KSb (No. 14); ML-HSE06; estimated band-gap energy 1.26 eV
Co9Si2Ni2B24Ir4 (No. 10); ML-r2SCAN; estimated band-gap energy 0.00 eV
Cu2CoF6 (No. 12), evaluated at temperature T = 300 K; ML-r2SCAN+U; isotopically pure lattice thermal conductivity 2.99 W m⁻¹ K⁻¹
Ti2Pd9Cu (No. 166); ML-r2SCAN; shear elastic modulus 66 GPa
Sc4Rh2Zn (R-3m), (0001) surface; ML-PBEsol; workfunction 3.03 eV
bilayer of VSe2Cl2; ML-r2SCAN+rVV10 (remark: this method failed a lab check); work of adhesion (W_ad) 0.232 J/m2
TiZn3 on Si(111); ML-r2SCAN with HSE06 band edges (remark: this method failed a lab check); n-SBH 0.34 eV
TaNi/a-ZrO2 stack; ML-r2SCAN (remark: a learned potential made the glass); work per unit area to separate the interface without relaxation 3.24 J/m2